# Learned estimates of DFT results (not simulated directly)

Calculations on a S-on-Mo antisite defect in MoSeS (space group P-6m2, hexagonal) with ML-hybrid DFT (HSE06) (remark: further charges may be stable) yield an acceptor level (1−/0) above Ev of 0.87 eV.
With ML-hybrid DFT (HSE06), we obtain for Si on As's site in SrGa2As2 (space group P2/m) (remark: further charges may be stable) an acceptor level (1−/0) above Ev of 0.00 eV.
Calculations on a missing F atom in CaAu2F8 (space group P2_1/c, monoclinic) with ML-DD-RSH-CAM (remark: further charges may be stable) yield an acceptor level (1−/0) above Ev of 6.91 eV.
With ML-r²SCAN+rVV10 with HSE06 band edges, we obtain for interstitial H in PoSe2 (space group P63/mmc) (remark: further charges may be stable) an acceptor level (1−/0) above Ev of 0.77 eV.
With ML-hybrid DFT (HSE06), we obtain for a Ge substitutional on Al in pyrope garnet Mg3Al2Si3O12 (remark: further charges may be stable) an acceptor level (1−/0) above Ev of 5.60 eV.
Calculations on a Be substitutional on Al in Ca3Al3NbSi2O14 (space group P321, trigonal) with ML-DD-RSH-CAM (remark: further charges may be stable) yield an acceptor level (1−/0) above Ev of 2.68 eV.
Calculations on Bi on O's site in PtO2N2 (space group R-3m) with ML-r²SCAN+rVV10 with HSE06 band edges (remark: further charges may be stable) yield an acceptor level (1−/0) above Ev of 2.21 eV.
Calculations on Be vacancy in Cs2BeSnS4 (space group I-4) with ML-r²SCAN with HSE06 band edges (remark: further charges may be stable) yield an acceptor level (1−/0) above Ev of 1.50 eV.